Estimates, from a fitted model

# ML-estimated linear thermal expansion coefficient [10⁻⁶/K]; ML-estimated thermal conductivity [W m⁻¹ K⁻¹]
MgZnSiO4 | 6.0, 4.09
K2Ga0.01Ge0.99Se3 | 29, 0.87
Ca₅B₄Ir₃O₁₇ | 8, 4.00
Fe₁.₉₄Co₀.₀₆N₀.₆₃₆C₀.₂₀₄ (space group P3̄1m) | 17, 5.0
W₀.₈Fe₀.₂ | 6.6, 18.7
Ba₅As₃O₁₂F | 15, 1.72
Al₂.₀₁SiO₄.₄₃F₁.₆₂H₀.₃₈ | 7.3, 7.3